At the ML-DFT (r2SCAN) level, Bi$_{8}$Mo$_{3}$WS$_{4}$ [R-3m] shows an interband part of Im ε(ω) at a photon energy of 5 eV of 9.4.
At the ML-DFT (r2SCAN) level, CaYCuSi$_{3}$ [Fmmm] shows an interband part of Im ε(ω) at a photon energy of 5 eV of 8.6.
According to ML-DFT (r2SCAN), ZrSn2 [Pnma] has an interband part of Im ε(ω) at a photon energy of 5 eV of 12.2.
At the ML-DFT (r2SCAN) level, Nb3AlCu2W [Pnma] shows an interband part of Im ε(ω) at a photon energy of 5 eV of 11.3.
At the ML-DFT (r2SCAN) level, Ba$_{3}$Ag$_{3}$Si [Cmcm] shows an interband part of Im ε(ω) at a photon energy of 5 eV of 3.93.
According to ML-DFT (r2SCAN), Nb$_{5}$MoFe$_{4}$ [P4/mmm] has an interband part of Im ε(ω) at a photon energy of 5 eV of 14.4.
According to ML-DFT (r2SCAN), Ba2Pd4BiGe3 [P2/m] has an interband part of Im ε(ω) at a photon energy of 5 eV of 7.02.
At the ML-DFT (r2SCAN) level, Sr$_{4}$Pd$_{3}$Al [Pmm2] shows an interband part of Im ε(ω) at a photon energy of 5 eV of 2.90.
At the ML-DFT (r2SCAN) level, Sc6RePt6 [C2/c] shows an interband part of Im ε(ω) at a photon energy of 5 eV of 12.9.
According to ML-DFT (r2SCAN), LaYNiCu [Amm2] has an interband part of Im ε(ω) at a photon energy of 5 eV of 5.59.
At the ML-r2SCAN+rVV10 level, RaMgBi2 [Pnma] shows an interband part of Im ε(ω) at a photon energy of 5 eV of 7.35.
At the ML-DFT (r2SCAN) level, Zr$_{5}$GaPo$_{2}$Te$_{11}$ [I4/mmm] shows an interband part of Im ε(ω) at a photon energy of 5 eV of 9.0.
At the ML-DFT (r2SCAN) level, Ga$_{5}$FeGePd$_{6}$ [Immm] shows an interband part of Im ε(ω) at a photon energy of 5 eV of 8.05.
According to ML-DFT (r2SCAN), Cr$_{3}$GeB$_{4}$ [P-6m2] has an interband part of Im ε(ω) at a photon energy of 5 eV of 12.5.
At the ML-DFT (r2SCAN) level, SrRhPtSi$_{2}$ [I-4m2] shows an interband part of Im ε(ω) at a photon energy of 5 eV of 5.84.
According to ML-DFT (r2SCAN), Hf$_{3}$NbC [C2/m] has an interband part of Im ε(ω) at a photon energy of 5 eV of 9.4.